Task: estimate the ML-r²SCAN result for Co<sub>69</sub>Fe<sub>3</sub>B<sub>23</sub>P<sub>5</sub> glass (at.%) (remark: a learned potential made the glass).
Answer: density 8.05 g/cm³

Q: What does ML-r²SCAN+rVV10 give for orthorhombic Nb<sub>5</sub>B<sub>6</sub> (010)/orthorhombic Bi<sub>2</sub>GeO<sub>5</sub> (110) (remark: this method failed a lab check)?
A: The work of separation is 3.06 J/m².

Q: What does ML-r²SCAN with HSE06 band edges give for Zr2Rh on diamond(001) (remark: this method failed a lab check)?
A: The electron barrier is 4.07 eV.

Q: What does an ML model of a dielectric-dependent hybrid + SOC give for β-Al0.25In0.25Ga1.5O3/β-In0.25Ga1.75O3 on β-Al0.5Ga1.5O3(010) (remark: this method failed a lab check)?
A: The electron barrier from the first layer into the second is -0.23 eV.